Machine-learning estimates, not calculations

## P-3m1 Ta2C(01-11) on Pm-3m NdCd(110)
ML-predicted r2SCAN+rVV10 results
work of separation: 2.5 J/m²

## I4/mcm BaTe2(101) on Fm-3m SrO(100)
ML-predicted r2SCAN+rVV10 results
work of separation: 0.5 J/m²